According to an ML model of the study of a defect (r2SCAN, against HSE06's band edges), Cr on Al's site in Al8SbAs7 in F-43m (remark: further charges may be stable) has an E_f(defect) at E_F = (E_V + E_C)/2 for the most favorable chemical potentials of 1.41 eV.

At the ML model of a dielectric-dependent hybrid+SOC level, PbHfO3/Ba0.5Ca0.5HfO3 on LaScO3(001) (remark: this method failed a lab check) shows a conduction band offset of Ba0.5Ca0.5HfO3 with respect to PbHfO3 of 1.44 eV.

According to ML-HSE06 hybrid DFT, the (121) surface plane of orthorhombic SrSnO3 in Imma, #74 (from the bulk band edges) has an ionization potential of 7.55 eV.

According to ML-r2SCAN with HSE06 band edges, a vacant Sn site in triclinic NaSn2Ge3O8(OH) in P-1, #2 (in the growth that favours it most) (remark: further charges may be stable) has a formation energy for E_F in the middle of the band gap of 2.06 eV.

At the ML-r2SCAN+U level, the (0001) surface of Sr2VO3 in P-3m1 (from the bulk band edges) shows an ionization potential of 3.36 eV.

According to ML-r2SCAN meta-GGA, ScIr/GaN(10-10) has an interfacial energy of 0.54 J/m^2.

According to ML-r2SCAN+rVV10, tetragonal NaAg2RuBr8 in P4/mmm, #123 has an estimated band gap E_g of 0.00 eV.

According to ML-r2SCAN+rVV10 with HSE06 band edges, P-3m1 La2O2Se(01-11) on C2/c Ba2ZnO3(001) has a valence band offset of La2O2Se with respect to Ba2ZnO3 of 1.23 eV.

At the ML-HSE06 hybrid DFT level, monoclinic GdO2Br in C2/m, #12 shows an estimated band gap E_g of 3.94 eV.

According to ML-r2SCAN meta-GGA, a neutral vacant Ca site in monoclinic Ca6Ga2O in P21/c, #14 (Ca-rich) has a formation energy of 1.41 eV.

At the ML-r2SCAN+rVV10 level, K3Rb2Ac3S7 in Pc shows a m_e* of 0.64 m_e.

According to ML-r2SCAN meta-GGA, hexagonal Sc4CuC2Bi in P-6m2, #187 has a compression modulus of 97 GPa.

According to ML-r2SCAN meta-GGA, ScNbNi2Sn2 in P-31c has a compression modulus of 130 GPa.

At the ML-r2SCAN meta-GGA level, the (110) surface plane of monoclinic Sr2V2O7(O2) in C2/c, #15 shows a surface formation energy of 0.43 J/m^2.

According to ML-r2SCAN+rVV10, Ga–Sr metallic glass (91 at.% Ga and 9 at.% Sr) (remark: a learned potential made the glass) has a formation energy per atom of -0.06 eV atom⁻¹.

According to ML-r2SCAN+rVV10, the In(101)–Pb-terminated tetragonal perovskite-type PbTiO3(100) interface (remark: this method failed a lab check) has a work of separation W_sep of 0.52 J/m^2.

According to ML-r2SCAN meta-GGA, a dilute Si dopant in hexagonal Ru in P63/mmc, #194 has an enthalpy of solution from the pure element of -0.48 eV.

At the ML-HSE06 hybrid DFT level, orthorhombic RaAlON in Pca21, #29 shows an estimated band gap E_g of 2.95 eV.

At the ML-HSE06 hybrid DFT level, monoclinic BaNi2SnPb2F12 in P21/c, #14 shows an estimated band gap E_g of 5.02 eV.

According to ML-HSE06 hybrid DFT, amorphous Ta46Mg35Si19 oxide (remark: a learned potential made the glass) has an estimated E_g including tail states of 4.98 eV.

At the ML-TASK level, orthorhombic SrC2 in Cmce, #64 shows an estimated band gap E_g of 3.01 eV.

According to ML-r2SCAN meta-GGA, the (141) surface plane of monoclinic Ca3Mg2As4 in P21/c, #14 has a surface formation energy of 0.78 J/m^2.

According to an ML model of a learned potential, amorphous Si64Al25Y11 oxide has a mass per unit volume of 2.63 g/cc.

At the ML-r2SCAN+rVV10 level, Cu3Ge2Sb5 in P4/mmm shows an estimated band gap E_g of 0.00 eV.

At the ML-r2SCAN+U, with HSE06's ε∞ level, triclinic Y7Ni8O26 in P1, #1 shows a static dielectric constant of 14.7.

According to ML-r2SCAN meta-GGA, triclinic Sr3Mg3Ag6B2AsP7 in P-1, #2 (at 300 K) has a κ_L (isotopically pure) of 0.74 W/m·K.

According to ML-RPBE, the (211) surface plane of orthorhombic Mg2Pd5Sn in Pbam, #55 has a DFT-RPBE CH3 adsorption energy of 0.93 eV.

According to an ML model of a learned potential, amorphous Ge24As16Te45Se15 has a mass per unit volume of 4.98 g/cc.

According to ML-r2SCAN+rVV10 with HSE06 band edges, Na(110) on Na2O(111) (antifluorite structure) has an n-SBH of 1.09 eV.

At the ML-r2SCAN meta-GGA level, the Hf3Sb/a-HfO2 interface, with 4.5 O/nm² at the interface (remark: a learned potential made the glass; this method failed a lab check) shows an effective work function of 3.53 eV.

At the ML-r2SCAN with HSE06's shift level, a-Sb–Te–Se (45 at.% Sb, 13 at.% Te and 42 at.% Se) (remark: a learned potential made the glass; this method failed a lab check) shows an estimated Tauc gap of 0.95 eV.

According to ML-r2SCAN meta-GGA, a neutral N vacancy in InNb3N4 in Pm-3m (N-rich) has a formation energy of -0.17 eV.